CdS0.25Se0.4375Te0.3125/GaSb on AlAs(001) was studied in ML-HSE06 + spin-orbit coupling (remark: this method failed a lab check), where its CBO (GaSb relative to CdS0.25Se0.4375Te0.3125) equals 0.7 eV.

Within ML-r2SCAN, a (3 1 -1)-oriented surface of Y2(SO3)2(SO4) (C2/c, monoclinic) is found to have an IP of 6.9 eV.

Ag3Al (P4/mmm) was studied in ML-r2SCAN, where its bulk elastic modulus equals 107 GPa.

Within ML-HSE06, V on Pb's site in PbO (P4/nmm) (remark: further charges may be stable) is found to have a (+1/0) donor level above the valence band of 1.6 eV.

Within ML-r2SCAN, TbGe3CNO4 (Pnma, orthorhombic) is found to have a bulk elastic modulus of 117 GPa.

ScGa2MoO6 (C2/c, monoclinic) was studied in ML-r2SCAN+U and HSE06, where its static εr equals 11.

Within ML-PBEsol, a (1 0 0)-oriented surface of SrSc2O4 (P212121, orthorhombic) is found to have an IP of 4.1 eV.

Ba7RaNb4V4O24 (I-42m) was studied in ML-HSE06, where its estimated band gap Eg equals 1.9 eV.

Na2BiNpSe4 (P2/m, monoclinic) was studied in ML-r2SCAN+rVV10, where its estimated band gap Eg equals 0.9 eV.

Within ML-r2SCAN, a (1 0 0)-oriented surface of FeSi2Ni4 (Pnma, orthorhombic) is found to have an electron work function of 4.5 eV.

Within ML-HSE06 + spin-orbit coupling, In0.75Ga0.25As0.5625P0.4375/In0.4375Al0.5625As0.75Sb0.25 on GaP0.125Sb0.875(001) (remark: this method failed a lab check) is found to have a VBO (In0.75Ga0.25As0.5625P0.4375 relative to In0.4375Al0.5625As0.75Sb0.25) of -0.1 eV.

Within ML-r2SCAN, Ti9GeS16 (P-3m1, trigonal) (remark: without LO-TO splitting) is found to have a highest-frequency Γ mode without LO–TO splitting of 388 cm^-1.

Within ML-r2SCAN with HSE06 band edges, S on As's site in RhAs2 (P21/c) (remark: further charges may be stable) is found to have a (+1/0) donor level above the valence band of 0.6 eV.

A (0 0 1)-oriented surface of Sr4Be3Sb2Te3As4 (Cmm2, orthorhombic) was studied in ML-PBEsol, where its surface energy per unit area equals 0.5 J m-2.

Within ML-r2SCAN, La3Zr6MnCo9Au3 (P4, tetragonal) is found to have a formation energy per atom of -0.3 eV per atom.

Within ML-vdW-DF-cx, Mn3CrS6 (R-3, rhombohedral) is found to have an estimated band gap Eg of 0.0 eV.

Within ML-r2SCAN, Th2Cu7Al3 (P2/m, monoclinic) is found to have a bulk elastic modulus of 122 GPa.

Within ML-r2SCAN, amorphous SiO2/HfO2 with an oxide layer of Gd, at 10.9×10¹⁴ cations/cm² (remark: a learned potential made the glass; this method failed a lab check; the HfO2 is largely crystalline) is found to have a threshold-voltage change (ΔVTH) of -0.45 V.

Within ML-r2SCAN+U and HSE06, Co2Si2O7 (P-1) is found to have a static εr of 9.

Within ML-r2SCAN+U, a (0 1 1)-oriented surface of Na2NiTiO4 (P2/c, monoclinic) is found to have a surface energy per unit area of 0.9 J m-2.

A (01-18)-oriented surface of Hf2Zn6HgPt5Rh (R-3m, rhombohedral) was studied in ML-r2SCAN, where its electron work function equals 4.5 eV.

Within ML-r2SCAN+rVV10, CrC3N3H6S6 (R-3) is found to have an electron effective mass of 3 m_e.

Bi on Se's site in BaSe (Fm-3m) was studied in ML-r2SCAN+rVV10 with HSE06 band edges (remark: further charges may be stable), where its (0/−1) acceptor level above the valence band equals 1.5 eV.

A (1 1 2)-oriented surface of La3Cu4Ge4 (Immm, orthorhombic) was studied in ML-r2SCAN, where its electron work function equals 3.5 eV.

ReOs2 (C2/m) was studied in ML-r2SCAN, where its bulk elastic modulus equals 367 GPa.

the Sb2Te2Se(0001)/Na2S(111) interface was studied in ML-r2SCAN+rVV10 (remark: this method failed a lab check), where its work of separation (WoS) equals 0.2 J m-2.

Within ML-r2SCAN, La5NiAg4 (P4/mmm, tetragonal) is found to have a formation energy per atom of -0.2 eV per atom.

the interface of β-In0.25Al0.75GaO3 with β-AlGaO3, strained to β-Al1.25In0.25Ga0.5O3 (010) was studied in an ML model of a dielectric-dependent hybrid + spin-orbit coupling (remark: this method failed a lab check), where its VBO (β-Al0.75In0.25GaO3 relative to β-AlGaO3) equals 0.0 eV.

A (10-13)-oriented surface of Li2MnN (P6/mmm, hexagonal) was studied in ML-r2SCAN, where its surface energy per unit area equals 0.8 J m-2.

Within ML-r2SCAN+rVV10, Mo and W on each other's sites in W3MoSe8 (P-6m2) (charge: 0) is found to have an energy required to interchange two atoms on nearby lattice sites of 0.0 eV.

Within ML-r2SCANh, ZnAl2SnN4 (P21, monoclinic) is found to have a static εr of 9.

melt-quenched amorphous Ge–Sb–Te (39 at.% Ge, 27 at.% Sb and 34 at.% Te) was studied in ML-r2SCAN (remark: a learned potential made the glass), where its static dielectric constant equals 36.